Q: What does ML-r2SCAN with HSE06 band edges give for the 3C-SiC(110)–ZrZn interface (remark: this method failed a lab check)?
A: The n-type SBH is 0.48 eV.

Task: estimate the ML-r²SCAN result for Ta₂Pt₉Zn (P4/mmm).
Answer: estimated E_gap 0.00 eV

Task: estimate the ML-GGA-PBEsol result for LaIn₂AgSn (Amm2).
Answer: ΔH_f -0.43 eV/atom

Task: estimate the ML-r²SCAN result for Na₂SrP₄O₁₂ (P4/nbm).
Answer: ΔH_f -2.57 eV/atom

Q: What does ML-HSE give for substitutional erbium on the gold site (ErAu) in K₅AuP₂ (P6₃/mmc) (remark: further charges may be stable; 4f levels left out)?
A: The (0/1+) charge transition level above the VBM is 0.69 eV.

Q: What does ML-r2SCAN+rVV10 give for NaPb₃₁Se₃₂ (Pm-3m)?
A: The Drude plasma energy ħΩ_p is 1.56 eV.

Task: estimate the ML-r²SCAN result for Be₃O₂S (Cmmm) (remark: without LO-TO splitting).
Answer: highest optical phonon frequency at Γ 934 1/cm

Task: estimate the ML-r²SCAN result for amorphous Hf57Ba33P10 oxide (remark: a learned potential made the glass).
Answer: static dielectric constant 14.4

Task: estimate the ML-r2SCAN+rVV10 result for Ag5AlS4 (P-421m) (at 300 K).
Answer: lattice thermal conductivity κ_pure of isotopically pure material 0.35 W/mK

Q: What does ML-r2SCAN with HSE06 band edges give for a copper antisite on the silicon site (CuSi) in BaCu₆Si₂S₈ (Pbcm) (remark: further charges may be stable)?
A: The (1−/0) charge transition level above the VBM is 0.83 eV.

Task: estimate the ML-r²SCAN result for SrZr2Ti7O19 (C2).
Answer: electronic dielectric constant 5.16

Task: estimate the ML-r2SCAN+rVV10 with HSE06 band edges result for monolayer GeS on graphite (remark: this method failed a lab check).
Answer: n-type SBH 1.55 eV

Q: What does ML-r²SCAN give for ZrRh₂Pt (P4/mmm)?
A: The Drude plasma energy ħΩ_p is 5.66 eV.

Task: estimate the ML-HSE06+SOC result for the InₓAl₁₋ₓAs (x = 0.4375)/Al₀.₀₆₂₅Ga₀.₉₃₇₅As₀.₁₈₇₅P₀.₈₁₂₅ heterojunction on a (110) GaSb substrate (remark: this method failed a lab check).
Answer: band offset CBM(Al₀.₀₆₂₅Ga₀.₉₃₇₅As₀.₁₈₇₅P₀.₈₁₂₅) − CBM(In₀.₄₃₇₅Al₀.₅₆₂₅As) -0.31 eV

Task: estimate the ML-HSE result for Gd3Sn6P4H3O19 (I4/mcm).
Answer: estimated E_gap 3.05 eV

Q: What does ML-r²SCAN give for CsUS₂ (R-3m)?
A: The ΔH_f is -1.79 eV/atom.